Machine-learning estimates, not calculations

{"formula": "Pt(100) [Fm-3m] with a Nb₃B₂(111) [P4/mbm] overlayer", "xc": "estimated r²SCAN+rVV10", "work of separation (WoS) [J/m²]": 5.69}
{"formula": "Cu₂ZnSnS₄(100) [I-4] with a B(01-12) [R-3m] overlayer", "xc": "estimated r²SCAN+rVV10", "work of separation (WoS) [J/m²]": 2.31}
{"formula": "Ca(100) [Fm-3m] with a CoGe₂(111) [Cmce] overlayer", "xc": "estimated r²SCAN+rVV10", "work of separation (WoS) [J/m²]": 2.38}
{"formula": "ScNiBi(110) [F-43m] with an YH₂(111) [Fm-3m] overlayer", "xc": "estimated r²SCAN+rVV10", "remark": "this method failed a lab check: work of separation", "work of separation (WoS) [J/m²]": 1.56}
{"formula": "Ti-terminated PbTiO₃(100) covered by W(110)", "xc": "estimated r²SCAN+rVV10", "remark": "this method failed a lab check: a work of adhesion's change between two substrates", "interfacial cleavage energy [J/m²]": 2.44}
{"formula": "HfC(110) covered by Ga(010)", "xc": "estimated r²SCAN+rVV10", "remark": "this method has passed no lab check, and failed one on pairs that react", "interfacial cleavage energy [J/m²]": 3.1}
{"formula": "ThS₂(011) [Pnma] with a GaF₃(10-14) [R-3c] overlayer", "xc": "estimated r²SCAN+rVV10", "work of separation (WoS) [J/m²]": 1.64}
{"formula": "SrIn₂O₄(001) [Pnma] with a WS₂(0001) [P6₃/mmc] overlayer", "xc": "estimated r²SCAN+rVV10", "work of separation (WoS) [J/m²]": 0.47}
{"formula": "GaN(11−20) covered by Ag(111)", "xc": "estimated r²SCAN+rVV10", "remark": "this method failed its lab check", "interfacial cleavage energy [J/m²]": 1.2}
{"formula": "LaCuO₃(11-20) [R-3c] with a TiC(100) [Fm-3m] overlayer", "xc": "estimated r²SCAN+rVV10", "work of separation (WoS) [J/m²]": 2.7}
{"formula": "NaF(001) covered by AgMg(110)", "xc": "estimated r²SCAN+rVV10", "remark": "this method failed a lab check: a work of adhesion's change between two substrates", "interfacial cleavage energy [J/m²]": 0.42}
{"formula": "ZrIr₃(111) [Pm-3m] with an YGa₂(0001) [P6/mmm] overlayer", "xc": "estimated r²SCAN+rVV10", "work of separation (WoS) [J/m²]": 3.52}
{"formula": "I4/mcm Hf2Ge(101) on Pm-3m AuZn(100)", "xc": "estimated r²SCAN+rVV10", "work of separation (WoS) [J/m²]": 3.07}
{"formula": "GaSb(110) [F-43m] with a PdSe₂(001) [Pbca] overlayer", "xc": "estimated r²SCAN+rVV10", "work of separation (WoS) [J/m²]": 0.32}
{"formula": "HfSi₂(111) covered by In(101)", "xc": "estimated r²SCAN+rVV10", "remark": "this method has passed no lab check, and failed one on pairs that react", "interfacial cleavage energy [J/m²]": 1.39}
{"formula": "Pnma AlO2H(100) on Fm-3m MgO(100)", "xc": "estimated r²SCAN+rVV10", "work of separation (WoS) [J/m²]": 0.66}
{"formula": "CuInSe₂(110) [I-42d] with a RhTe(10-10) [P6₃/mmc] overlayer", "xc": "estimated r²SCAN+rVV10", "remark": "this method failed a lab check: work of separation", "work of separation (WoS) [J/m²]": 0.84}
{"formula": "I4/mcm TiSb2(110) on I41md NbP(001)", "xc": "estimated r²SCAN+rVV10", "work of separation (WoS) [J/m²]": 2.97}
{"formula": "Ag₂ZnSiO₄(010) [Pc] with an Y₃Ge₅(001) [Fdd2] overlayer", "xc": "estimated r²SCAN+rVV10", "remark": "this method failed a lab check: work of separation", "work of separation (WoS) [J/m²]": 1.45}
{"formula": "LiPd(10-11) [P-6m2] with a PtSi(101) [Pnma] overlayer", "xc": "estimated r²SCAN+rVV10", "work of separation (WoS) [J/m²]": 2.6}
{"formula": "Pnma ZrPtGe(001) on Pnnm RuSb2(101)", "xc": "estimated r²SCAN+rVV10", "remark": "this method failed a lab check: work of separation", "work of separation (WoS) [J/m²]": 2.24}
{"formula": "SrPd₅(0001) [P6/mmm] with an Al(100) [Fm-3m] overlayer", "xc": "estimated r²SCAN+rVV10", "work of separation (WoS) [J/m²]": 4.65}
{"formula": "MoSe₂(0001) [P6₃/mmc] with a Pd₄S(100) [P-42₁c] overlayer", "xc": "estimated r²SCAN+rVV10", "remark": "this method failed a lab check: work of separation", "work of separation (WoS) [J/m²]": 1.16}
{"formula": "Fm-3m Cu(111) on R-3m NaHoS2(0001)", "xc": "estimated r²SCAN+rVV10", "remark": "this method failed a lab check: work of separation", "work of separation (WoS) [J/m²]": 0.4}